Values estimated by a neural network for materials that may not exist (not simulated directly):

CuS₇SnTb₃ in P6₃, hexagonal, substitutional Fe on the Sn site (Fe_Sn) by ML-r²SCAN with HSE06 band edges (remark: further charges may be stable; 4f levels left out) -> ε(0/-) − E_v 0.64 eV